All values below are estimates from a machine-learned model of what the named method would give, not calculations or measurements. Some random noise has been added.

Q: What is the ML-estimated hybrid DFT (HSE06) pairing energy for neutral defects (positive = bound) for interstitial Co next to interstitial Nb in CuAu-I ordered InGaAs2 (P-4m2, an ordered alloy)? A: 1.6 eV.
For the E_b for neutral defects (positive means attraction) of the Auᵢ–Mnᵢ complex in 2H-MoS₂ (P6₃/mmc), ML-estimated hybrid DFT (HSE06) yields 0.92 eV.
System: the palladium–sulfur complex (Pd_{C}–S_{i}) in diamond (carbon); functional: ML-estimated hybrid DFT (HSE06); binding energy (positive if they attract) (between neutral defects): 3.91 eV.
For Bi(O)–O(i) in A-La2O3, the Eb for neutral pair from neutral constituents (isolated defects minus complex) expected from ML-estimated hybrid DFT (HSE06) is about 0.5 eV.
Property: binding energy (positive if they attract) (between neutral defects); system: the Sr_Al-Br_N complex in 2H-AlN; ML-estimated hybrid DFT (HSE06) value: 5.0 eV.
Here the binding energy E_b (positive means attraction) for neutral defects for a Co interstitial defect complexed with H at the O position in rhombohedral lanthanum aluminium oxide is given by ML-estimated hybrid DFT (HSE06) as 3.1 eV.
If you need the binding energy (positive if they attract) (between neutral defects) for a Zn dopant on an In site neighboring an interstitial vanadium atom in ZB InP, ML-estimated hybrid DFT (HSE06) gives 2.0 eV.
We report the ML-estimated hybrid DFT (HSE06) binding energy (positive if they attract) (between neutral defects) for the In–Fe complex (In(Zn)–Feᵢ) in ZnSe as 0.7 eV.
Note that the ML-estimated hybrid DFT (HSE06) binding energy (positive if they attract) (between neutral defects) for interstitial N next to interstitial Ta in cubic Y2O3 (Ia-3) is about 6.12 eV.
